Si1−xGex (x = 0.96875)–Ge heterointerface, strained to Al (001) by ML-HSE06 + spin-orbit coupling (remark: this method failed a lab check) → conduction band lineup (Ge measured from Si0.03125Ge0.96875) 0.00 eV